Within ML-r²SCAN, a (40-41)-oriented surface of Al3ReO6 (R-3) (from the bulk band edges) is found to have an ionization potential (IP) of 4.83 eV.
Within ML-r²SCAN, the (10-12) surface of Ni3Nb6O11 (P-3m1) is found to have an energy of adsorption of CO (r²SCAN meta-GGA) of -2.03 eV.
Within ML-r²SCAN, amorphous B64Si21La15 oxide (remark: a learned potential made the glass) is found to have a zero-frequency dielectric constant of 6.57.
Within ML-r²SCAN, Sb in Ru at 600 K is found to have a segregation free energy at grain boundaries (ΔF_seg) of -0.78 eV.
Rb3Al2As3 (P21/m) was studied in ML-DD-r²SCANH with spin-orbit coupling, where its estimated E_g equals 2.40 eV.
the junction between SrHfO3 and BaZrxTi1−xO3 (x = 0.25), (001) orientation, at the in-plane lattice constant of SrTiO3 was studied in an ML model of a dielectric-dependent hybrid + spin-orbit coupling (remark: this method failed a lab check), where its valence band offset of SrHfO3 with respect to BaZr0.25Ti0.75O3 equals -0.47 eV.
Within ML-r²SCAN, a (211)-oriented surface of Na2Mn8GeS11 (Pc) (from the bulk band edges) is found to have an ionization potential (IP) of 5.60 eV.
antimonene monolayer contacted by Pb(111) was studied in ML-r²SCAN+rVV10 with HSE06 band edges (remark: this method failed a lab check), where its n-type barrier height equals 0.64 eV.
Within ML-r²SCAN, Al7Fe28Ru22Pt (R3) (remark: without LO-TO splitting) is found to have a top zone-centre optical mode of 323 cm^-1.
amorphous (Y2O3)0.351(SiO2)0.554(TiO2)0.095 was studied in an ML model of a learned potential, where its specific mass equals 4.00 g/cm^3.
Al on Ge's site in Ca2GeO4 (Pnma) was studied in ML-HSE (remark: further charges may be stable), where its transition level ε(0/−1) measured from the VBM equals 1.43 eV.
Within ML-r²SCAN, a (0001)-oriented surface of YRh4Sn3 (R-3m) is found to have a γ_surf of 1.10 J m⁻².